Surrogate-model predictions

Task: estimate the ML-estimated r2SCAN+rVV10 result for R-3 ZnSnF<sub>6</sub>(01-12)/F-43m BeSe(110).
Answer: work of interfacial separation 0.76 J m⁻²

Task: estimate the ML-estimated r2SCAN+rVV10 result for Im-3m Li(100) on C2/m TiO(201).
Answer: work of interfacial separation 1.64 J m⁻²

Q: What does ML-estimated r2SCAN+rVV10 give for P4/mmm SrNb4O6(001) on Fm-3m MgO(100) (remark: this method failed a lab check: work of separation)?
A: The work of interfacial separation is 1.79 J m⁻².

Task: estimate the ML-estimated r2SCAN+rVV10 result for I4<sub>1</sub>/amd SrCu<sub>2</sub>O<sub>2</sub>(100)/Pca2<sub>1</sub> Bi<sub>2</sub>MoO<sub>6</sub>(120).
Answer: work of interfacial separation 1.27 J m⁻²

Q: What does ML-estimated r2SCAN+rVV10 give for a Ba(110)/In<sub>2</sub>O<sub>3</sub>(0001) (corundum structure) stack (remark: this method failed a lab check: a work of adhesion's change between two substrates)?
A: The work of separation (WoS) is 2.46 J m⁻².

Task: estimate the ML-estimated r2SCAN+rVV10 result for P-421m AgYTe2(100) on I41/amd CaCrO4(101).
Answer: work of interfacial separation 0.54 J m⁻²

Q: What does ML-estimated r2SCAN+rVV10 give for I4/mcm AgAuF<sub>4</sub>(110)/Cc Cu<sub>2</sub>GeSe<sub>3</sub>(010)?
A: The work of interfacial separation is 0.68 J m⁻².

Q: What does ML-estimated r2SCAN+rVV10 give for P213 CoSi(110) on P4/mmm Ba2Nb5O9(001)?
A: The work of interfacial separation is 1.55 J m⁻².

Q: What does ML-estimated r2SCAN+rVV10 give for P4<sub>1</sub>2<sub>1</sub>2 SiO<sub>2</sub>(100)/P2/c MgWO<sub>4</sub>(010)?
A: The work of interfacial separation is 1.81 J m⁻².

Q: What does ML-estimated r2SCAN+rVV10 give for P2<sub>1</sub>/c SrBiO<sub>3</sub>(010)/Pbcn Rh<sub>2</sub>S<sub>3</sub>(001)?
A: The work of interfacial separation is 1.56 J m⁻².

Q: What does ML-estimated r2SCAN+rVV10 give for Pnma PtGe(001)/Pm-3m TbZn(110)?
A: The work of interfacial separation is 2.69 J m⁻².

Task: estimate the ML-estimated r2SCAN+rVV10 result for Ni(111) on TaN-ended Ta2N(11−21) (ε-Fe2N structure) (remark: this method has passed no lab check, and failed one on pairs that react).
Answer: work of separation (WoS) 4.48 J m⁻²